Predictions of a model fitted to DFT for possibly hypothetical materials:

With ML-r2SCAN+rVV10, we obtain for the UTe2Cl5(13-3) surface [Cc, monoclinic] a surface formation energy of 0.2 J/m².
Calculations on a (118)-oriented Zr$_4$Ru$_3$Ca surface [#123] with ML-r²SCAN yield a surface formation energy of 1.6 J/m².
Calculations on the (001) surface of Mn5Te8 [C2/m] with ML-r2SCAN+rVV10 yield a surface formation energy of 0.4 J/m².
Calculations on a (001)-oriented Y$_4$SiAs$_2$S surface [#10] with ML-r²SCAN yield a surface formation energy of 1.1 J/m².
Calculations on a (010)-oriented Rb$_3$ZnO$_3$ surface [#15] with ML-r2SCAN+rVV10 yield a surface formation energy of 0.4 J/m².
With ML-r²SCAN, we obtain for a (001)-oriented BaYSn$_2$ surface [#123] a surface formation energy of 0.5 J/m².
With ML-r²SCAN, we obtain for a (1$\bar{1}$0)-oriented Mn$_4$AlSi$_3$N$_8$ surface [#1] a surface formation energy of 1.8 J/m².
Calculations on a (10$\bar{1}$)-oriented Pr$_3$RhTe$_4$ surface [#9] with ML-r2SCAN+rVV10 yield a surface formation energy of 0.8 J/m².
With ML-r2SCAN+rVV10, we obtain for a (1$\bar{2}$0)-oriented Si$_{15}$GeH$_{64}$ surface [#1] a surface formation energy of 0.1 J/m².
Calculations on a (112)-oriented ZnCu$_4$AgAu$_6$ surface [#47] with ML-r²SCAN yield a surface formation energy of 1.1 J/m².
With ML-r²SCAN, we obtain for the (210) surface of LaAlF6 [Fm-3m] a surface formation energy of 0.7 J/m².
Calculations on a (001)-oriented KBa$_4$AuS$_4$ surface [#139] with ML-r²SCAN yield a surface formation energy of 0.3 J/m².